Machine-learning estimates.

ML-r²SCAN gives the Mo3Si/GaP(100) interface an interfacial energy of 1.27 J/m². ML-HSE06 gives rhombohedral GdY3(GaO3)4 (R32, no. 155) (remark: without LO-TO splitting) a top zone-centre optical mode of 705 1/cm. ML-r²SCAN+U predicts that monoclinic LaCrO4Cl (C2/m, no. 12) has a B_0 of 61 GPa. ML-r²SCAN predicts that largely disordered AuRu on amorphous ZrO2 with 2 O/nm² between them (remark: a learned potential made the glass) has an unrelaxed work of separation of 1.86 J/m². ML-r²SCAN predicts that trigonal YScCu2Si2 (P-3m1, no. 164) has a bare plasma frequency ω_pl of 3.30 eV. ML-r²SCAN+rVV10 with HSE06 band edges predicts that a film of cubic NaCl(110) on hexagonal CaP(10-10) has a valence-band offset (NaCl minus CaP) of -5.13 eV. ML-r²SCAN+rVV10 gives fcc Pt(111) on top of rhombohedral Al6Ge5(10-11) (remark: this method failed a lab check) a work of separation of 4.08 J/m². ML-r²SCAN+rVV10 gives tetragonal CaCdO2 (P4/nmm, no. 129) a shear modulus of 61 GPa.